According to ML-r²SCAN, the Au-Ni compound AuNi₂ in I4/mcm, tetragonal has a bulk resistivity at room temperature of 6.2 μΩ·cm. According to ML-PBEsol, CuNi7 in Fm-3m has a bulk resistivity at room temperature of 2.46 μΩ·cm. At the ML-r²SCAN level, Ga₃Ge₂ (gallium germanide) in P222₁, orthorhombic shows a bulk resistivity at room temperature of 45.2 μΩ·cm. According to ML-r²SCAN, DyCo2B2 in I4/mmm has a bulk resistivity at room temperature of 12.6 μΩ·cm. According to ML-r²SCAN, the Pt-Cu-Hg compound Pt₂CuHg₂ in Cmmm, orthorhombic has a bulk resistivity at room temperature of 6.9 μΩ·cm. At the ML-r²SCAN level, Th₇Ca₃SiN₈ in Fm3̄m, cubic shows a bulk resistivity at room temperature of 35.9 μΩ·cm. According to ML-r²SCAN, In₄V₃Ti₈ZrC₈ in P1, triclinic has a bulk resistivity at room temperature of 36.4 μΩ·cm. According to ML-r²SCAN, Sc₄Mn₅C₉ (scandium manganese carbide) in P6̄m2, hexagonal has a bulk resistivity at room temperature of 88 μΩ·cm. At the ML-PBEsol level, post-perovskite RhCaO₃ shows a bulk resistivity at room temperature of 100 μΩ·cm. According to ML-PBEsol, Sn₄GeS₂ in Pca2₁, orthorhombic has a bulk resistivity at room temperature of 64 μΩ·cm. At the ML-PBEsol level, the Mg-Pd-Sn compound Mg₂Pd₉Sn in P4/mmm, tetragonal shows a bulk resistivity at room temperature of 22.5 μΩ·cm. According to ML-r²SCAN, La3PbMg in Pm-3m has a bulk resistivity at room temperature of 92 μΩ·cm. At the ML-r²SCAN level, dimolybdenum phosphide in P6₃/mmc, hexagonal shows a bulk resistivity at room temperature of 35.2 μΩ·cm. At the ML-PBEsol + spin-orbit coupling level, the Rh-Ni compound Rh₂Ni in I4/mmm, tetragonal shows a bulk resistivity at room temperature of 6.7 μΩ·cm. At the ML-PBEsol level, the In-Pt compound In₇Pt in Fm3̄m, cubic shows a bulk resistivity at room temperature of 14.7 μΩ·cm. According to ML-r²SCAN, Ca2GaN in Cmcm has a bulk resistivity at room temperature of 97 μΩ·cm. At the ML-r²SCAN level, NiCu2Al6 in I4/mmm shows a bulk resistivity at room temperature of 4.7 μΩ·cm. According to ML-PBEsol, the Y-Zn compound YZn₂ in Fd3̄m, cubic has a bulk resistivity at room temperature of 35.4 μΩ·cm. According to ML-r²SCAN, Ni₂AuSb₄ (nickel gold antimonide) in R3̄m, rhombohedral has a bulk resistivity at room temperature of 15.0 μΩ·cm. According to ML-PBEsol, Bi₂CsSbAs in P4̄3m, cubic has a bulk resistivity at room temperature of 51 μΩ·cm. At the ML-r²SCAN level, CoSnTe₃Pd₂₇ in P4/mmm, tetragonal shows a bulk resistivity at room temperature of 38.9 μΩ·cm. According to ML-r²SCAN, V₂PtH (vanadium platinum hydride) in I4̄m2, tetragonal has a bulk resistivity at room temperature of 26.9 μΩ·cm. According to ML-PBEsol + spin-orbit coupling, Tb2Mn4Al3Zn6Ni9 in P-3m1 has a bulk resistivity at room temperature of 42.8 μΩ·cm. According to ML-r²SCAN, the Zn-Ga compound ZnGa in Fd3̄m, cubic has a bulk resistivity at room temperature of 7.4 μΩ·cm. According to ML-r²SCAN, the Zr-Sc-Cu-Pd compound ZrSc₄Cu₁₈Pd in P1̄, triclinic has a bulk resistivity at room temperature of 29.6 μΩ·cm. According to ML-r²SCAN, CaMg14Zr in P-6m2 has a bulk resistivity at room temperature of 27.6 μΩ·cm. According to ML-r²SCAN, Pt₄Si (platinum silicide) in Ccce, orthorhombic has a bulk resistivity at room temperature of 12.4 μΩ·cm. According to ML-r²SCAN, the La-Pd-Ga compound La₂PdGa₈ in P4/mmm, tetragonal has a bulk resistivity at room temperature of 33.5 μΩ·cm. According to ML-r²SCAN, CaLaRh2 in Fm-3m has a bulk resistivity at room temperature of 9.9 μΩ·cm. At the ML-r²SCAN level, the Cd-Bi compound CdBi₃ in Pm3̄m, cubic shows a bulk resistivity at room temperature of 32.5 μΩ·cm. At the ML-r²SCAN level, Ba3In4Pb in Cmcm shows a bulk resistivity at room temperature of 93 μΩ·cm. According to ML-PBEsol + spin-orbit coupling, Hf₂ZrP (hafnium zirconium phosphide) in Cmmm, orthorhombic has a bulk resistivity at room temperature of 35.3 μΩ·cm.